Estimates from a network trained on simulations for materials that may not exist (not first-principles results)

According to ML-r2SCAN, a crystalline OsZrN2/a-HfSiO4 stack (remark: a learned potential made the glass) has a unrelaxed work of separation of 1.1 J/m².